Q: What does ML-r2SCAN with hybrid band edges give for a SiGe channel with an a-TiO1.71N0.19 dielectric (remark: a learned potential made the glass; this method failed a lab check)?
A: The CBO (barrier for electrons) is 0.30 eV.

Task: estimate the ML-r2SCAN with hybrid band edges result for an InAs channel with an a-Ga0.7Ta0.3O1.8 dielectric (remark: a learned potential made the glass; this method failed a lab check).
Answer: CBO (barrier for electrons) 2.38 eV

Q: What does ML-r2SCAN with hybrid band edges give for a Ge channel with an a-Si0.5Sm0.5O1.27N0.32 dielectric (remark: a learned potential made the glass; this method failed a lab check; 4f levels left out)?
A: The CBO (barrier for electrons) is 2.87 eV.

Q: What does ML-r2SCAN with hybrid band edges give for a ML MoS2 channel with an a-Zr0.7Mg0.3O1.7 dielectric (remark: a learned potential made the glass; this method failed a lab check)?
A: The CBO (barrier for electrons) is 2.46 eV.

Task: estimate the ML-r2SCAN with hybrid band edges result for a GaAs channel with an a-Nb0.9Hf0.1O2.45 dielectric (remark: a learned potential made the glass; this method failed a lab check).
Answer: CBO (barrier for electrons) 0.59 eV

Task: estimate the ML-r2SCAN with hybrid band edges result for a ML MoS2 channel with an a-SrO dielectric (remark: a learned potential made the glass; this method failed a lab check).
Answer: CBO (barrier for electrons) 2.73 eV

Task: estimate the ML-r2SCAN with hybrid band edges result for a GaN channel with an a-TiO0.8N0.8 dielectric (remark: a learned potential made the glass; this method failed a lab check).
Answer: CBO (barrier for electrons) -0.03 eV

Q: What does ML-r2SCAN with hybrid band edges give for a 4H-SiC channel with an a-Nb0.5Si0.5O1.37N0.59 dielectric (remark: a learned potential made the glass; this method failed a lab check)?
A: The CBO (barrier for electrons) is 0.06 eV.